Approximate values from a learned model for known or invented materials (not first-principles results).

Task: estimate the ML-r2SCAN result for Ba<sub>3</sub>Ca<sub>2</sub>LaCu<sub>12</sub> (P6/mmm).
Answer: reflectance (633 nm) 58.8 %